Estimates, from a fitted model

For each compound: ML-estimated atomic volume [Å³]; ML-estimated Debye temperature [kelvins]
Na$_8$V$_4$TeCl$_4$O$_2$: 19.52 290
H$_2$O$_{15}$P$_4$Zr$_2$: 12.85 460
TbTl5Zn2N12O24: 13.83 220
KTa0.59Nb0.41O3: 12.83 500
rubidium gallium telluride (RbGaTe$_2$): 35.5 150
YbGePt2: 17.39 200
C$_8$H$_6$N$_4$TeS: 12.58 220
rubidium yttrium chromium oxide (RbY$_{0.3}$Cr$_{2.7}$O$_8$): 16.25 270